# Values estimated by a neural network for known or invented materials (not calculations)

We ran ML-r²SCAN on C16H22N2O5(010) in P1, No. 1 and found that its ionization potential is 5.3 eV.
We ran ML-r²SCAN on Bi3Sc5O12(10-14) in R-3, No. 148 and found that its ionization potential is 5.0 eV.